crystal & method & remark & conduction band lineup (second layer measured from the first layer) [eV] \\
\hline
Hg0.1875Zn0.25Cd0.4375Mg0.125Te/ZnCdTe (Zn fraction 0.375) heterojunction, (001) orientation, at the in-plane lattice constant of CdTe & ML-HSE06 + spin-orbit coupling & this method failed a lab check & 0.19 \\
HgZnSe (Hg fraction 0.625)/InAsSb (Sb fraction 0.1875) heterojunction, (001) orientation, at the in-plane lattice constant of MgS0.125Te0.875 & ML-HSE06 + spin-orbit coupling & this method failed a lab check & 0.18 \\
GeSn (Sn fraction 0.125)/Zn0.75Cd0.1875Mg0.0625S0.375Se0.625 heterojunction, (001) orientation, at the in-plane lattice constant of GaAs & ML-HSE06 + spin-orbit coupling & this method failed a lab check & 0.09 \\
AlSb/InN0.8125P0.1875 heterojunction, (110) orientation, at the in-plane lattice constant of ZnSe0.9375Te0.0625 & ML-HSE06 + spin-orbit coupling & this method failed a lab check & -0.62 \\
MgSSe (Se fraction 0.125)/In0.3125Al0.6875As0.1875P0.8125 heterojunction, (001) orientation, at the in-plane lattice constant of GaP0.75Sb0.25 & ML-HSE06 + spin-orbit coupling & this method failed a lab check & -0.33 \\
InGaP (In fraction 0.5)/In0.6875Al0.125Ga0.1875P heterojunction, (001) orientation, at the in-plane lattice constant of InP & ML-HSE06 + spin-orbit coupling & this method failed a lab check & 0.02 \\
AlGaP (Al fraction 0.125)/Al0.8125Ga0.1875As0.125P0.875 heterojunction, (001) orientation, at the in-plane lattice constant of GaAs0.3125P0.6875 & ML-HSE06 + spin-orbit coupling & this method failed a lab check & -0.32 \\
AlGaAs (Al fraction 0.125)/InAlP (In fraction 0.3125) heterojunction, (001) orientation, at the in-plane lattice constant of Al0.25Ga0.75As & ML-HSE06 + spin-orbit coupling & this method failed a lab check & -0.09 \\
Hg0.0625Zn0.9375Se/Si0.375Ge0.625 on GaAs(001) & ML-HSE06 + spin-orbit coupling & this method failed a lab check & -0.02 \\
Mg0.125Cd0.1875Zn0.6875O/AlGaN (Al fraction 0.125) heterojunction, (0001) orientation, at the in-plane lattice constant of ZnO & ML-HSE06 + spin-orbit coupling & this method failed a lab check & 0.72 \\
ZnSSe (Se fraction 0.5625)/Ge heterojunction, (001) orientation, at the in-plane lattice constant of GaAs & ML-HSE06 + spin-orbit coupling & this method failed a lab check & -0.11 \\
GeSn (Sn fraction 0.0625)/GaP heterojunction, (110) orientation, at the in-plane lattice constant of Si0.03Ge0.97 & ML-HSE06 + spin-orbit coupling & this method failed a lab check & 0.25 \\
In0.125Al0.375Ga0.5N/Al0.875Ga0.125N on In0.125Al0.875N(0001) & ML-HSE06 + spin-orbit coupling & this method failed a lab check & 1.14 \\
InAlAs (In fraction 0.75)/AlGaSb (Al fraction 0.1875) heterojunction, (001) orientation, at the in-plane lattice constant of InAs & ML-HSE06 + spin-orbit coupling & this method failed a lab check & 0.75 \\
SiGe (Ge fraction 0.1875)/SiGe (Ge fraction 0.21875) heterojunction, (110) orientation, at the in-plane lattice constant of Si0.46875Ge0.53125 & ML-HSE06 + spin-orbit coupling & this method failed a lab check & 0.02 \\
InAsSb (Sb fraction 0.0625)/InGaSb (In fraction 0.125) heterojunction, (001) orientation, at the in-plane lattice constant of InAs0.5625Sb0.4375 & ML-HSE06 + spin-orbit coupling & this method failed a lab check & 0.69 \\